Compound; Symmetry; System; Theory; Remark; Result
LiInSeS; Pmc21; -; ML-r2SCAN+rVV10; -; bulk modulus K 38.2 GPa
Eu10Mg2In5Ga3; P-3m1; -; ML-r2SCAN+rVV10; -; bulk modulus K 37.0 GPa
Sr2PdAgIn4; Amm2; -; ML-r2SCAN meta-GGA; -; shear modulus G 24.6 GPa
RuGeSi; P4/nmm; -; ML-rev-vdW-DF2; -; predicted VBM–CBM gap 0.00 eV
ZnAl2O4; Fd-3m; -; ML-r2SCAN meta-GGA; without LO-TO splitting; maximum zone-center phonon frequency (no LO-TO splitting) 773 1/cm
Ba3GeAs4; Pnma; -; ML-r2SCAN meta-GGA; -; high-frequency dielectric constant ε∞ (r2SCAN) 10.7
amorphous gallium-tellurium-selenium (36 at.% Ga, 40 at.% Te and 24 at.% Se); -; -; ML-r2SCAN with HSE06's shift; "a learned potential made the glass; this method failed a lab check"; predicted Tauc gap 1.08 eV
Ga2Si4O11; P1; -; ML-HSE06 hybrid DFT; -; predicted VBM–CBM gap 5.64 eV
amorphous Nb2O5 on Si; -; -; ML-r2SCAN with hybrid band edges; "a learned potential made the glass; this method failed a lab check"; conduction band offset (CBO, Nb2O5 relative to Si) 0.17 eV
Rb2SrMgSb2; P-4m2; -; ML-r2SCAN+rVV10; -; average electron effective mass 0.209 m₀
BaFe3(CO3)4; R3; -; ML-r2SCAN+U; without LO-TO splitting; maximum zone-center phonon frequency (no LO-TO splitting) 1499 1/cm
Rh3La2; Cmcm; (100)-oriented surface; ML-r2SCAN+rVV10; -; surface formation energy 1.35 J m⁻²
amorphous tungsten-boron-oxygen (61 at.% W, 30 at.% B and 9 at.% O, 2.216 g/cm3); -; -; ML-r2SCAN+rVV10; a learned potential made the glass; elastic modulus (E) 282 GPa
GaN/InAlAs (In content 6.25%) heterojunction, pseudomorphic on In0.125Al0.875Sb(001); -; -; ML-HSE06 + spin-orbit coupling; this method failed a lab check; conduction band offset (In0.0625Al0.9375As relative to GaN) 0.45 eV
SnTe; R-3m; (0001)-oriented surface; ML-RPBE; -; RPBE adsorption energy of CO 0.06 eV
AlAcO3; I4/m; -; ML-r2SCANh; without LO-TO splitting; maximum zone-center phonon frequency (no LO-TO splitting) 788 1/cm
Cu(100) [Fm-3m]/NbBO4(110) [I41/amd] stack; -; -; ML-r2SCAN+rVV10 with HSE06 band edges; this method failed a lab check; n-type barrier height 0.51 eV
LaOF(100) [P4/nmm] on top of GeO2(100) [P42/mnm]; -; -; ML-r2SCAN+rVV10; this method failed a lab check; ideal work of separation 0.47 J m⁻²
La3Al2TiO9; C2/m; evaluated at temperature T = 300 K; ML-r2SCAN+U; -; isotope-pure lattice thermal conductivity (LTC) 7.0 W/(m K)
ZrO2/crystalline Bi3In interface; -; -; ML-r2SCAN meta-GGA; a learned potential made the glass; ideal work of separation with unrelaxed surfaces 0.32 J m⁻²
ScZrCS; P63mc; (10-10)-oriented surface; ML-RPBE; -; ΔE_O (RPBE) -1.42 eV
Cd2ZnTe2Se; Cmc21; substitutional I on the Te site, Δμ at the growth limit of lowest defect ΔHf; ML-r2SCAN+rVV10 with HSE06 band edges; further charges may be stable; defect formation energy E^f for a mid-gap Fermi level 0.15 eV
RbAlS2; C2/c; (010)-oriented surface; ML-RPBE; -; ΔE_H (RPBE) 2.11 eV
Zr2Pt2InBi; I-42d; -; ML-HSE06 hybrid DFT; -; predicted VBM–CBM gap 1.16 eV
CdY2O4; R-3; -; ML-HSE06 hybrid DFT; -; predicted VBM–CBM gap 4.24 eV
TiFe3Ir6Os2Pd4; P1; -; ML-r2SCAN meta-GGA; -; predicted VBM–CBM gap 0.00 eV
HgCdO2(11-1) [C2/m] on K2Te(111) [Fm-3m]; -; -; ML-r2SCAN+rVV10 with HSE06 band edges; -; valence band offset (HgCdO2 relative to K2Te) -0.84 eV
Ba2BiRuO6; Fm-3m; -; ML-HSE06 hybrid DFT; -; predicted VBM–CBM gap 1.74 eV
a-(Al0.88Y0.06B0.06)2O3; -; -; ML-r2SCAN+rVV10; a learned potential made the glass; dens. 3.26 g/cc
BaPd2Se3; P41212; Pd vacancy hopping, ion charge: 1, path: the easiest; ML-r2SCAN on a learned potential's paths; -; migration energy 0.98 eV
K2BeS2; Ibam; -; ML-r2SCAN+rVV10; -; effective mass of a hole (m*h) 2.02 m₀
Ni6Ge3Sb; Amm2; (211)-oriented surface; ML-RPBE; -; ΔE_H (RPBE) -0.46 eV